Surrogate-model predictions for possibly hypothetical materials.

[ML-r2SCAN] CuTcO₄I (P-1, No. 2): electron effective mass = 5 m₀
[ML-r2SCAN+rVV10 with HSE06 band edges] I4/mcm CuAl2(110) on C2/c ZrMo2O8(001) (remark: this method failed a lab check): electron injection barrier = 0.3 eV
[ML-HSE06] Te₁₉H₁₈O (C2, No. 5): estimated band-gap energy = 1.3 eV
[ML-r2SCAN+rVV10 with HSE06 band edges] CuZn(110) on KBr(001) (rock salt structure): electron injection barrier = 3.0 eV
[ML-r2SCAN] ZrTl2Co (F-43m), (111) surface: E_surf = 0.6 J/m2
[ML-r2SCAN] La₄Rh₃Pt₉ (Pm-3m, No. 221): bulk modulus = 159 GPa
[ML-HSE06] NaLi₃SiO₄ (I4₁/a, No. 88), Ho at the Li position (remark: further charges may be stable; 4f levels left out): charge-state transition level (1+/0) referenced to the VBM = 5.7 eV
[ML-r2SCAN, quasi-harmonic to first order] Ba₂Pd₆SiP (P2₁/m, No. 11): average linear CTE at 300 K (r2SCAN) = 13 ppm/K
[ML-r2SCAN] amorphous In49Zn35Ga16 oxide (remark: a learned potential made the glass): total dielectric constant (electronic + ionic) = 14
[ML-r2SCAN+U+rVV10] CoBr₃ (P-1, No. 2): shear modulus μ = 11 GPa
[ML-r2SCAN] Ag₂GePd₃C₂O₁₂ (P-1, No. 2): hole effective mass = 4 m₀
[ML-r2SCAN+rVV10] NdGaCl₄ (I4₁/amd, No. 141) (remark: without LO-TO splitting): highest-frequency Γ mode without LO–TO splitting = 260 cm⁻¹
[ML-r2SCAN] K3Li2AlF9 (P-3m1): formation energy per atom = -3.2 eV per atom
[ML-r2SCAN] HoZn₂Ga₅Ge₂O₁₅ (P3₁21, No. 152): low-frequency dielectric constant = 12
[ML-r2SCAN] W–P glass (91 at.% W and 9 at.% P) (remark: a learned potential made the glass): mass per unit volume = 16.6 g/cm³
[an ML model of a dielectric-dependent hybrid with spin–orbit coupling] β-(Al₀.₇₅Ga₀.₂₅)₂O₃/β-Al₀.₇₅In₀.₅Ga₀.₇₅O₃ interface (substrate: β-Al₀.₅Ga₁.₅O₃(001)) (remark: this method failed a lab check): VBO (β-Al₁.₅Ga₀.₅O₃ − β-Al₀.₇₅In₀.₅Ga₀.₇₅O₃) = -0.5 eV
[ML-r2SCAN+rVV10] WSeS (F-43m, No. 216): estimated band-gap energy = 0.7 eV
[ML-r2SCAN] Cr(TeO₃)F (P2₁/c, No. 14) (remark: without LO-TO splitting): highest-frequency Γ mode without LO–TO splitting = 811 cm⁻¹
[ML-r2SCAN] Tl₂ZrO₅ (C2, No. 5): ε∞ = 5.7
[ML-r2SCAN] LuAgGe (P-62m, No. 189): Drude plasma frequency = 1.4 eV
[ML-r2SCAN] K2ZnP2O7 (P42/mnm), (101) surface: ionisation energy = 5.7 eV
[ML-r2SCAN with hybrid band edges] amorphous Ga0.6Zr0.4O1.46N0.16 on GaN (remark: a learned potential made the glass; this method failed a lab check): CBO (Ga₀.₆Zr₀.₄O₁.₄₆N₀.₁₆ − GaN) = 1.1 eV
[ML-DD-r2SCANH] Ba₃Mg₃Al₂Sb₂O₁₄ (C2/m, No. 12): estimated band-gap energy = 6.3 eV
[ML-HSE06] Ag₂GaBTe₄ (I-4, No. 82), Te-on-B antisite (remark: further charges may be stable): charge-state transition level (1+/0) referenced to the VBM = 0.4 eV